Estimated by a model fitted to DFT

compound  system  functional  binding energy (positive if they attract) (Fe_Hf(0) + O_i(0) → Fe_Hf–O_i(0)) [eV]
ferroelectric orthorhombic HfO2  substitutional Fe on the Hf site paired with an O interstitial  ML-predicted hybrid DFT (HSE06)  0.52